{"formula": "Sc4TaNb3O16", "sg": "Pmm2", "xc": "ML-r²SCAN", "static dielectric constant ε_0": 70}
{"formula": "Zr3Ti3SnRuAu2", "sg": "P2_1/m, no. 11", "xc": "ML-r²SCAN", "predicted band gap E_g [eV]": 0.00}
{"formula": "Ca16Zr2Pt7N7", "sg": "P31m, no. 157", "xc": "ML-GGA-PBEsol", "intrinsic resistivity at 300 K [micro-ohm cm]": 53}
{"formula": "Ba4Sr6Cd15O25", "sg": "P-1, no. 2", "case": "Sr vacancy diffusion, ion charge: 2, path: the easiest", "xc": "ML-r2SCAN on a learned potential's paths", "migration energy ΔE_m [eV]": 2.31}
{"formula": "NbSc31Sb8As24", "sg": "R3m", "xc": "ML-r2SCAN+rVV10", "ΔH_f [eV per atom]": -1.39}
{"formula": "Zr3MgO8", "sg": "P-1, no. 2", "case": "(-221)-oriented surface", "xc": "ML-r²SCAN", "specific surface energy [J/m²]": 1.03}
{"formula": "Ba2Sn3S8", "sg": "R-3m, no. 166", "xc": "ML-HSE", "remark": "without LO-TO splitting", "highest Γ-point phonon frequency [cm⁻¹]": 336}
{"formula": "Hf(0001) on Si3N4(10−10) (β-silicon nitride structure)", "xc": "ML-r2SCAN+rVV10", "remark": "this method failed a lab check", "ideal work of separation (W_sep) [J/m²]": 3.90}
{"formula": "BaY2ZnS5", "sg": "I4/mcm, no. 140", "xc": "ML-r²SCAN", "ion-clamped dielectric constant (r²SCAN)": 6.32}
{"formula": "BaCa2MgSi2O8", "sg": "P-3, no. 147", "xc": "ML-HSE", "predicted band gap E_g [eV]": 6.94}
{"formula": "RbGaO2", "sg": "R-3m, no. 166", "xc": "ML-r2SCANh", "static dielectric constant ε_0": 13.0}
{"formula": "C13H6F5NO2", "sg": "P-1, no. 2", "case": "(11-2)-oriented surface, from the bulk band edges", "xc": "ML-r2SCAN+rVV10", "valence band maximum below the vacuum level [eV]": 6.06}
{"formula": "KBr2Cl", "sg": "Cm", "xc": "ML-r2SCAN+rVV10", "ΔH_f [eV per atom]": -1.08}
{"formula": "SrRh2Ge2", "sg": "I4/mmm, no. 139", "xc": "ML-r²SCAN", "plasma frequency [eV]": 3.93}
{"formula": "ZnCdSnPbF12", "sg": "P1", "case": "(-331) surface, from the bulk band edges", "xc": "ML-r²SCAN", "valence band maximum below the vacuum level [eV]": 10.25}
{"formula": "K5Cd2GaO6", "sg": "Ima2, no. 46", "case": "neutral V(O), oxygen chemical potential at its upper limit", "xc": "ML-r²SCAN", "defect formation enthalpy ΔH_f [eV]": 3.30}
{"formula": "La10Te8Pd25Pt25Se8", "sg": "I4/m, no. 87", "case": "(001)-oriented surface", "xc": "an ML model of the study of adsorption in HSE06+D4 (starting from r2SCAN's structures)", "HSE06-D4 adsorption energy of CO [eV]": -0.75}
{"formula": "BaZrO3(110) on top of LiTa3O8(110)", "xc": "ML-r2SCAN+rVV10", "remark": "this method failed a lab check", "separation work [J/m²]": 1.88}
{"formula": "α-Ga2O3(0001)–YC2 interface", "xc": "ML-r2SCAN with HSE06 band edges", "remark": "this method failed a lab check", "n-SBH [eV]": 0.08}
{"formula": "PtSb(10-11) on SrO(100)", "xc": "ML-r2SCAN+rVV10 with HSE06 band edges", "remark": "this method failed a lab check", "n-SBH [eV]": 2.39}
{"formula": "Pt(111)/KMgF3(110)", "xc": "ML-r2SCAN+rVV10 with HSE06 band edges", "n-SBH [eV]": 4.47}
{"formula": "amorphous Si75Sb19Al6 oxide", "xc": "ML-r2SCAN+rVV10", "remark": "a learned potential made the glass", "mass per unit volume [g cm⁻³]": 2.89}
{"formula": "FeVSe2", "sg": "P2_1/c, no. 14", "xc": "ML-HSE", "high-frequency dielectric constant ε_∞": 11.4}
{"formula": "YTiNbO6", "sg": "Pna2_1, no. 33", "xc": "ML-r2SCAN+U", "electron effective mass m* [mₑ]": 3.4}
{"formula": "In2Ga2O3(AsO4)2", "sg": "P321, no. 150", "xc": "ML-r2SCAN+rVV10", "ΔH_f [eV per atom]": -1.73}
{"formula": "BaZrO3", "sg": "I4/mcm, no. 140", "case": "Nb(Zr)", "xc": "ML-r2SCAN with HSE06 band edges", "remark": "further charges may be stable", "transition level ε(0/+) measured from the VBM [eV]": 3.89}
{"formula": "Na2Sr6NbSn2Se11", "sg": "P321", "case": "temperature: 300", "xc": "ML-r2SCAN+rVV10", "κ_L (avg., isotopically pure, 300 K, r2SCAN-BTE) [W/m·K]": 0.95}
{"formula": "Rh2GaSi", "sg": "Cmcm, no. 63", "xc": "ML-r²SCAN", "incompressibility [GPa]": 197}
{"formula": "Zn2Al", "sg": "Cmcm, no. 63", "xc": "ML-r²SCAN", "plasma frequency [eV]": 9.61}
{"formula": "amorphous Si61Al39 oxynitride with 19% N", "xc": "ML-r²SCAN", "remark": "a learned potential made the glass", "static dielectric constant": 6.28}
{"formula": "AgPdZn", "sg": "P6_3/mmc, no. 194", "xc": "ML-r²SCAN", "plasma frequency [eV]": 7.21}
{"formula": "Mn12TeSe7S4", "sg": "Pmn2_1, no. 31", "case": "Mn/Se site exchange, charge: 0", "xc": "ML-r2SCAN+rVV10", "energy required to interchange two atoms on nearby lattice sites [eV]": 5.90}